ML estimates for possibly hypothetical materials

According to ML-DFT-r2SCAN, a dilute P solute in Cu (Im-3m) has a heat of solution from its element of 0.20 eV.
At the ML-DFT-r2SCAN level, the dilute limit of Ru doping in Ag shows a heat of solution from its element of 2.03 eV.
At the ML-DFT-r2SCAN level, the dilute limit of Ca doping in Fe (Fm-3m) shows a heat of solution from its element of 3.40 eV.
According to ML-DFT-r2SCAN, the dilute limit of Cu doping in body-centered cubic Ta has a heat of solution from its element of 0.69 eV.